| compound | theory | interfacial energy [J m⁻²] |
|---|---|---|
| Yb on 3C-SiC(001) | ML-DFT-r2SCAN | 1.18 |
| Mg2La on SiGe(001) | ML-DFT-r2SCAN | -0.68 |
| film of TiC on GaN(0001) | ML-DFT-r2SCAN | -0.69 |
| ScNi2Ga on diamond(111) | ML-DFT-r2SCAN | 2.83 |
| film of Ca5Ag3 on SiGe(110) | ML-DFT-r2SCAN | -0.29 |
| film of GdSi on BeTe(001) | ML-DFT-r2SCAN | -0.23 |
| film of RhPb2 on 3C-SiC(110) | ML-DFT-r2SCAN | 1.87 |
| PtGe on AlGaN2(000-1) | ML-DFT-r2SCAN | 1.82 |
| film of TaPd2 on AlGaAs2(110) | ML-DFT-r2SCAN | 0.68 |
| film of Ti5Sn3 on AlSb(110) | ML-DFT-r2SCAN | 0.54 |
| film of Nb3Pt on ZnTe(110) | ML-DFT-r2SCAN | 1.08 |
| film of IrSi on Ge(110) | ML-DFT-r2SCAN | 1.10 |
| film of PtTe2 on H-terminated diamond(001) | ML-DFT-r2SCAN | 1.00 |
| film of ScSe on InAlP2(110) | ML-DFT-r2SCAN | 0.02 |
| film of Au3In on AlP(110) | ML-DFT-r2SCAN | 0.63 |
| ScCo2 on Ga2AsSb(001) | ML-DFT-r2SCAN | 0.31 |